Surrogate-model predictions

At the estimated r2SCAN+rVV10 level, Cu$_{3}$Sn(001)/NiS(11$\bar{2}$0) shows a work of separation of 1.44 J/m².
At the estimated r2SCAN+rVV10 level, Li$_{2}$CeP$_{2}$(0001)/Cu$_{2}$HgSiTe$_{4}$(110) shows a work of separation of 0.63 J/m².
At the estimated r2SCAN+rVV10 level, TiB(101)/Ge(110) (remark: this method failed a lab check: work of separation) shows a work of separation of 3.34 J/m².
At the estimated r2SCAN+rVV10 level, the Mg(0001)/Mo-ended MoB$_{2}$(0001) (rhombohedral MoB$_{2}$ type) interface (remark: this method has passed no lab check, and failed one on pairs that react) shows a work of separation of 2.64 J/m².
At the estimated r2SCAN+rVV10 level, rhombohedral Ga$_{2}$O$_{3}$(01$\bar{1}$2)/Sr$_{2}$Si(100) shows a work of separation of 1.44 J/m².
According to estimated r2SCAN+rVV10, I4/mmm NbPd3(001) on Pm-3m Mg3NF3(100) (remark: this method failed a lab check: work of separation) has a work of separation of 1.84 J/m².
According to estimated r2SCAN+rVV10, Ru(0001)/InF$_{3}$(0001) (remark: this method failed a lab check: work of separation) has a work of separation of 1.11 J/m².
At the estimated r2SCAN+rVV10 level, CuAl(11$\bar{2}$)/HfB$_{2}$(10$\bar{1}$1) shows a work of separation of 3.27 J/m².
At the estimated r2SCAN+rVV10 level, Ni$_{3}$Si(100)/VB(010) shows a work of separation of 6.14 J/m².
At the estimated r2SCAN+rVV10 level, the Re(0001)/LaAlO$_{3}$(10$\bar{1}$0) (rhombohedral perovskite type) interface (remark: this method failed a lab check: a work of adhesion's change between two substrates) shows a work of separation of 1.2 J/m².
At the estimated r2SCAN+rVV10 level, FeAl$_{6}$(100)/TaMoN(001) shows a work of separation of 1.67 J/m².
At the estimated r2SCAN+rVV10 level, R-3m Bi3Se4(0001) on P63/mmc Zn(0001) shows a work of separation of 0.41 J/m².